Estimates from a network trained on simulations for possibly hypothetical materials (not first-principles results)

1. rhenium(0001) deposited on polar orthorhombic hafnia-structured hafnium oxide (210): ML-r2SCAN+rVV10 spacing 1.80 Å